Machine-learning estimates, not calculations

| crystal | system | method | binding energy (positive if they attract) (between neutral defects) [eV] |
|---|---|---|---|
| bixbyite indium oxide | complex formed by a chlorine substitutional on oxygen and a germanium substitutional on indium | ML-predicted hybrid DFT (HSE06) | -0.34 |